Estimates only: a machine-learned model predicted what each named method would give, and no value below is a calculation or measurement. Some random noise has been added.

ML-estimated r2SCAN | Pd(001)/β-silicon nitride-structured Si3N4(0001) with 1.3e15 atoms/cm² of hydrogen between film and substrate (remark: not checked against measurements) | film-substrate work of separation (including relaxation, with the impurity remaining on the surface where it is more stable) | 1.36 J/m2
Entry for the Ru(0001)/ZrC(110) junction incorporating a sheet density of 8.0e14 phosphorus atoms per cm² (remark: this method has passed no lab check, and failed one on pairs that react): ML-estimated r2SCAN+rVV10 interfacial work of separation = 3.25 J/m2.
With the ML-estimated r2SCAN+rVV10 functional, the work of separation (relaxed separated slabs minus the joined interface, per unit area, with the impurity on its preferred side) for the Co(0001)/CaF2(111) stack with 3.9e14 atoms/cm² of nitrogen between the layers (remark: this method failed a lab check: a work of adhesion's change between two substrates) works out to 0.4 J/m2.
Property: relaxed film-substrate work of separation; system: the Cd(0001)/polar orthorhombic hafnia-structured HfO2(110) stack with 10.3 fluorine atoms per square nanometre between the layers (remark: this method failed a lab check: a work of adhesion's change between two substrates); ML-estimated r2SCAN+rVV10 value: about 2.26 J/m2.
What does ML-estimated r2SCAN+rVV10 give for the relaxed adhesion energy (work per area to split the interface, minimized over which surface keeps the impurity) of the Pt(111)/Al2SiO5(001) interface with oxygen at 0.41 monolayer coverage (remark: this method failed a lab check: a work of adhesion's change between two substrates)? about 0.93 J/m2.
For a system consisting of Sn(100) on α-cristobalite-structured SiO2(111) with 10.5 chlorine atoms per square nanometre trapped beneath the film (remark: this method failed a lab check: a work of adhesion's change between two substrates), the ML-estimated r2SCAN+rVV10 work of separation is 0.5 J/m2.
For reference, the ML-estimated r2SCAN work of separation (relaxed separated slabs minus the joined interface, per unit area, with the impurity on its preferred side) for a film of Ag(111) on Pd2Si(10-11) with a sheet density of 3.5e14 sulfur atoms per cm² at the interface (remark: not checked against measurements) is about 1.2 J/m2.
Result for Ru(0001) on Nb2O5(111) with 4.0 atoms of oxygen per square nanometre trapped beneath the film (remark: not checked against measurements), ML-estimated r2SCAN level, relaxed adhesion energy (work per area to split the interface, minimized over which surface keeps the impurity): about 0.40 J/m2.
For a system consisting of Sn(100) in contact with ZrSiO4(101) across an interface containing an amount of chromium equivalent to 0.25 ML (remark: this method failed a lab check: a work of adhesion's change between two substrates), the ML-estimated r2SCAN+rVV10 interfacial work of separation (both surfaces relaxed, impurity retained by the one that binds it more strongly) is about 1.5 J/m2.
The separation energy per unit area (after relaxation, impurity kept on the side that minimizes the energy) for In(101) on Al-terminated V2AlC(0001) with 0.86 ML of manganese between them (remark: not checked against measurements), according to ML-estimated r2SCAN, is about 2.1 J/m2.
Here the relaxed adhesion energy (work per area to split the interface, minimized over which surface keeps the impurity) for an overlayer of Sn(100) on B-terminated ScB2(11-21) with 5.7e14 atoms/cm² of chlorine at the buried interface (remark: not checked against measurements) is given by ML-estimated r2SCAN as 0.38 J/m2.
Here the relaxed separation energy per unit area for the Ti(0001)/SnO2(110) stack with chromium impurities at 9.3e14 cm⁻² between the layers (remark: not checked against measurements) is given by ML-estimated r2SCAN as 5.0 J/m2.
This section concerns the Al3Sc(111)/C49-structured TiSi2(111) junction incorporating an amount of nitrogen equivalent to 0.69 ML (remark: this method has passed no lab check, and failed one on pairs that react), whose relaxed work of separation in ML-estimated r2SCAN+rVV10 is 1.25 J/m2.
Here the relaxed work of separation (cost per unit area of detaching the film, with the impurity on the more favourable face) for an overlayer of Pb(001) on Pd2Si(10-11) with 4.7e14 carbon atoms per square centimetre at the buried interface (remark: not checked against measurements) is given by ML-estimated r2SCAN as 0.89 J/m2.
For the Co(0001)-on-Ti-terminated PbTiO3(100) interface carrying chromium at 1/3 monolayer coverage (remark: this method failed a lab check: a work of adhesion's change between two substrates), we find the ML-estimated r2SCAN+rVV10 impurity-modified work of separation to be about 2.05 J/m2.
